Estimated by a model fitted to DFT

Formula, Functional, Remark, Result
tetragonal TiGa₃ (101) grown on cubic ThN (100), ML-predicted r2SCAN+rVV10, -, interface separation energy 1.85 J/m^2
Fm-3m TaC(100) on P-4m2 CdZnTe2(100) [zincblende (110)], ML-predicted r2SCAN+rVV10, this method failed a lab check: work of separation, interface separation energy 0.65 J/m^2
cubic VIr₃ (100) grown on orthorhombic Bi₂TeO₅ (100), ML-predicted r2SCAN+rVV10, this method failed a lab check: work of separation, interface separation energy 2.38 J/m^2
P6/mmm LaGa2(10-11) on Fm-3m Ac(111), ML-predicted r2SCAN+rVV10, -, interface separation energy 1.75 J/m^2
hexagonal Sr (101̄0) grown on cubic PbS (111), ML-predicted r2SCAN+rVV10, this method failed a lab check: work of separation, interface separation energy 1.53 J/m^2
Y-terminated YB₂ (0001) covered by Ce (111), ML-predicted r2SCAN+rVV10, "this method has passed no lab check, and failed one on pairs that react", work of interfacial separation per unit area 1.79 J/m^2
orthorhombic SrSn (001) grown on tetragonal KInTe₂ (211), ML-predicted r2SCAN+rVV10, this method failed a lab check: work of separation, interface separation energy 0.72 J/m^2
tetragonal NbIr (101) grown on trigonal SrMg₂Bi₂ (0001), ML-predicted r2SCAN+rVV10, this method failed a lab check: work of separation, interface separation energy 1.78 J/m^2
W (110) (Im3̄m) grown on trigonal HfTe₂ (0001), ML-predicted r2SCAN+rVV10, -, interface separation energy 1.23 J/m^2
tetragonal LaSF (101) grown on orthorhombic LaAsTe (001), ML-predicted r2SCAN+rVV10, -, interface separation energy 1.25 J/m^2
hexagonal Zr₅Al₃C (101̄0) grown on cubic ThP (100), ML-predicted r2SCAN+rVV10, -, interface separation energy 1.8 J/m^2
Pnma Cr3C2(001) on Cmcm ScGe(111), ML-predicted r2SCAN+rVV10, -, interface separation energy 3.41 J/m^2